These notes report only estimates from a machine-learned model of what the named methods would give, not calculations or measurements. Some random noise has been added.

System: Ge containing one Mo atom in an interstitial position attached to a vacancy whose nearest neighbours include two As; functional: ML-predicted HSE06; attachment energy (one extra neutral interstitial joining a neutral cluster, positive if bound): 2.8 eV.
Going by ML-predicted HSE06, the trapping energy (energy released when the neutral cluster binds one more neutral interstitial) for Si (Fd-3m) containing a single Ni interstitial attached to a vacancy with four Ga on neighbouring lattice sites should be 1.4 eV.
Estimated binding energy (neutral pair relative to its separate neutral parts, positive if bound) for Si containing an extra vanadium atom between lattice sites and As at a site normally held by Si as nearest neighbours (ML-predicted HSE06): about 1.1 eV.
In the case of the defect in Si (Fd-3m) made by adding interstitial Cl to the vacancy-centred Zn3V cluster, the sequential binding energy (energy with which the preformed neutral cluster holds one further neutral interstitial) from ML-predicted HSE06 is 5.3 eV.
Next is Ge with the Pt_Ge substitutional defect sitting right next to the Hf_i defect, where ML-predicted HSE06 puts the neutral-pair binding energy (positive when the pair is more stable than its separate neutral parts) at 2.16 eV.
Within the ML-predicted HSE06 approximation, the neutral-state binding energy for a complex of the F interstitial and the Fe_Ge substitutional defect at nearest-neighbour separation in SiGe, ordered as zinc blende (the real alloy is random) takes the value 1.0 eV.
In ML-predicted HSE06, the neutral-interstitial binding energy associated with an extra Ti atom between lattice sites added to a monovacancy with three Mg substituted in its first shell in germanium is 2.6 eV.
According to ML-predicted HSE06, the neutral-state binding energy for a vacancy left by a missing Si atom as a nearest neighbour of W substituting for Si in SiGe equals 2.1 eV.
The ML-predicted HSE06 prediction for the pairwise binding energy of Au occupying one Si site with Sc at a site normally held by Si as its nearest neighbour in SiGe (remark: all defects neutral) is 0.9 eV.
Next is H on the Si sublattice directly beside one Co atom in place of a host Si atom in silicon (remark: all defects neutral), where ML-predicted HSE06 puts the binding energy at 1.8 eV.
For the binding energy (neutral pair relative to its separate neutral parts, positive if bound) of the nearest-neighbour configuration of Na occupying one Si site and a single Sn atom replacing Si in silicon, ML-predicted HSE06 yields 0.79 eV.
For SiGe, ordered as zinc blende (the real alloy is random) with Cd substituting for Si sitting right next to one P atom in place of a host Ge atom, the binding energy (separated minus paired, all defects neutral) expected from ML-predicted HSE06 is 2.0 eV.
[ML-predicted HSE06] The incremental interstitial binding energy for one Li atom in an interstitial position held at the vacancy-dopant cluster Se4V in germanium (remark: all defects neutral) is 1.19 eV.
[ML-predicted HSE06] The total binding energy (fully separated minus clustered, neutral charge states throughout) for a dopant-vacancy complex of composition B2Mg2V in germanium is about 2.0 eV.
Based on ML-predicted HSE06, the defect-pair binding energy for a single Al interstitial in the first coordination shell of Re occupying one Ge site in SiGe, ordered as zinc blende (the real alloy is random) (remark: all defects neutral) is estimated at about 2.5 eV.
According to ML-predicted HSE06, the cumulative binding energy for the C3V complex in Si (remark: all defects neutral) equals 1.37 eV.
If ML-predicted HSE06 is used for the defect in silicon made by adding a single Zr interstitial to the dopant-decorated vacancy In2V (remark: all defects neutral), the resulting binding energy of the added interstitial is about 2.31 eV.
